Machine-learning estimates for known or invented materials

Crystal	Space group	Case	Method	Remark	Result
interface of In0.6875Al0.0625Ga0.25As with CdS grown on ZnSe0.1875Te0.8125(110)	-	-	ML-HSE06 + spin-orbit coupling	this method failed a lab check	electron barrier from the first layer into the second 0.1 eV
film of CuS2 on H-terminated diamond(001)	-	-	ML-r2SCAN with HSE06 band edges	this method failed a lab check	electron barrier 4.9 eV
LiMgAl2(3 3 1) slab	Fm-3m	-	ML-r²SCAN	-	work function 3.7 eV
Ba4ZrO	Cmcm	(201) surface	ML-r²SCAN	-	work function 2.3 eV
Tl12Ti5O16(1 1 0) slab	I-43m	from the bulk band edges	ML-HSE	-	ionization energy 5.5 eV
Be3TeSe2	P61	-	ML-HSE	-	estimated band gap 3.3 eV
LuCu2O4(1 1 1) slab	C2/c	-	ML-r2SCAN+U+rVV10	-	ionization energy 5.5 eV
Co5GaC2(0 0 1) slab	Immm	-	ML-r²SCAN	-	adsorption energy of F by r2SCAN -0.7 eV
amorphous B55Te45	-	-	ML-r2SCAN+rVV10	a learned potential made the glass	formation energy 0.1 eV/atom
RbKAgO(NO3)	P212121	-	ML-HSE	-	estimated band gap 2.7 eV
Cr(110) on CoSi(110) (FeSi structure)	-	-	ML-r2SCAN+rVV10	this method failed a lab check	work of separation 4.0 J/m²
CsBaCuO2	Pnma	-	ML-r2SCAN+U+rVV10	without LO-TO splitting	highest zone-center phonon frequency 655 cm-1
Ti2AlC(0001)/BaF2(111) stack	-	-	ML-r2SCAN+rVV10 with HSE06 band edges	this method failed a lab check	electron barrier 1.5 eV
La6Si3Ge6Te10Se5	P-4m2	-	ML-r2SCAN+rVV10	-	bulk modulus 49 GPa
ScNbCo(2 0 1) slab	C2/m	-	ML-r²SCAN	-	work function 3.4 eV
Ta30.3O57.9N11.9 glass	-	-	ML-r2SCAN with HSE06's shift	a learned potential made the glass; this method failed a lab check	estimated Tauc gap 3.8 eV
interface of In0.25Al0.0625Ga0.6875Sb with In0.75Al0.25As0.9375Sb0.0625 grown on GaSb(001)	-	-	ML-HSE06 + spin-orbit coupling	this method failed a lab check	hole barrier from the first layer into the second 0.6 eV
amorphous B23Mo49N15H13 at 2.895 g/cm³	-	-	ML-r2SCAN+rVV10	a learned potential made the glass	Young's modulus 376 GPa
Au	-	dilute Sb impurity	ML-r²SCAN	-	heat of solution from its element 0.6 eV
bilayer Nb2AgSe4	-	-	ML-r2SCAN+rVV10	this method failed a lab check	work of separation 0.41 J/m²
La3BiO3	C2/m	pair of Bi_La and La_Bi antisite defects, charge: 0	ML-r²SCAN	-	energy to exchange two nearby atoms 5.9 eV
Pd(100)/LaOCl(001) interface	-	-	ML-r2SCAN+rVV10	this method failed a lab check	work of separation 0.8 J/m²
SrMg2Cd7GeI14(1 1 1) slab	P-1	-	ML-r²SCAN	-	adsorption energy of H by r2SCAN 0.2 eV
K2LaCeO4	P2/m	-	ML-r2SCAN+U and HSE06	-	static dielectric constant 17